According to ML-r²SCAN, BaFeAlAs2 (I-4m2, #119) has a 33 component of the elastic stiffness tensor in Voigt notation of 85 GPa.
At the ML-r²SCAN level, HfAl3CdB7Mo12As3 (P1, #1) shows a 33 component of the elastic stiffness tensor in Voigt notation of 334 GPa.
At the ML-r²SCAN level, Y6Sb3TeS2 (I-4, #82) shows a 33 component of the elastic stiffness tensor in Voigt notation of 125 GPa.
At the ML-r²SCAN level, HfCuPS (P3m1, #156) shows a 33 component of the elastic stiffness tensor in Voigt notation of 188 GPa.